At the ML-r2SCAN+rVV10 level, the ferroelectric orthorhombic HfO2(110)/tetragonal Cu2WS4(001) interface (remark: this method failed a lab check) shows an ideal work of separation of 0.5 J m-2.